crystal  space group  system  theory  remark  result
melt-quenched amorphous Ta₂O₅–Bi₂O₃–TiO₂ (46.5 mol% Ta₂O₅, 28.9 mol% Bi₂O₃, 24.6 mol% TiO₂)  -  -  ML-r2SCAN+rVV10  a learned potential made the glass  energy of formation -2.64 eV per atom
BiAlO₃  R3c, rhombohedral  interstitial Mn  an ML model of the study of a defect (r2SCAN, against HSE06's band edges, with one trapped carrier's self-interaction removed)  further charges may be stable  energy of formation of the defect with the Fermi energy at the gap centre, in the growth limit that favours it 2.62 eV
RbKLiFeF6  F-43m  -  ML-DFT (r2SCAN)  -  hole effective mass mh* 7.2 mₑ
ordered Ag₃Ta₀.₆Nb₀.₄S₄  P-42m, tetragonal  -  ML-DFT (r2SCAN)  -  hole effective mass mh* 0.98 mₑ
melt-quenched amorphous ZrO₂–WO₃–La₂O₃ (48.6 mol% ZrO₂, 35.8 mol% WO₃, 15.6 mol% La₂O₃)  -  -  ML-r2SCAN+rVV10  a learned potential made the glass  E-modulus 78 GPa
Ba₂RhNbO₆  Fm-3m, cubic  T = 300 K  ML-DFT (r2SCAN)  -  isotopically pure lattice thermal conductivity 9.9 W/mK
ruthenium aluminide (110) deposited on ditantalum silicide (101)  -  -  ML-r2SCAN+rVV10  this method failed a lab check  W_sep 4.48 J m-2
Ba₇Ta₇N₈O₁₆  C2/c, monoclinic  -  ML-DFT (r2SCAN)  without LO-TO splitting  highest Γ-point phonon frequency 1310 1/cm
silver (001) deposited on lithium niobate (11−20)  -  -  ML-r2SCAN+rVV10 with HSE06 band edges  -  ΦBn 0.69 eV
Y₀.₅Bi₀.₅LuO₃/YLuO₃ heterostructure grown on SrTiO₃(001)  -  -  an ML model of a dielectric-dependent hybrid + spin-orbit coupling  this method failed a lab check  CBO (YLuO₃ relative to Y₀.₅Bi₀.₅LuO₃) 1.61 eV
Ni5GeTe2  I4/mmm  -  ML-r2SCAN+rVV10  -  B0 54 GPa
1L palladium diselenide supported on rhodium (111)  -  -  ML-r2SCAN+rVV10  -  unrelaxed interfacial cleavage energy 2.66 J m-2